Machine-learning estimates, not calculations

## HZO (#7), Re_Zr–Mg_Hf center, an ordered alloy
estimated HSE06 results
remark: shallow levels aren't counted
ε(−5/−4) − Ev: 5.4 eV